Values estimated by a neural network for known or invented materials.

Q: What does ML-r²SCAN give for Cu and Nb on each other's sites in NbAlCu (space group P63/mmc) (charge: 0)?
A: The energy to exchange two nearby atoms is 2.26 eV.